Estimated by a model fitted to DFT

monoclinic ZrO2, As on Zr's site next to interstitial F
functional: surrogate HSE06
remark: shallow levels aren't counted
transition level below conduction band (+2/+1): 4.86 eV

4H-SiC, N atom at an interstitial site beside a F interstitial
functional: estimated HSE06
complex binding energy, F_i(-1) + N_i(-1) → F_i–N_i(-2): 0.45 eV

baddeleyite-type HfO2, Al_Hf substitution paired with Lu at a Hf site
functional: surrogate HSE06
binding energy (positive if they attract) (Fermi level at the host's own trapped hole's level): 1.02 eV